Surrogate-model predictions

I4/mmm KrF2(112) on Fm-3m CsF(110) / ML-r2SCAN+rVV10 / work of separation per unit area: 0.5 J m-2
VB₂(10-12)/SrS(100) interface / ML-r2SCAN+rVV10 (remark: this method failed a lab check: work of separation) / work of separation per unit area: 1.4 J m-2
Fm-3m Li2Se(111) on F-43m AlSb(111)B / ML-r2SCAN+rVV10 / work of separation per unit area: 0.6 J m-2
InN(11-20)/FeSe₂(101) interface / ML-r2SCAN+rVV10 / work of separation per unit area: 1.3 J m-2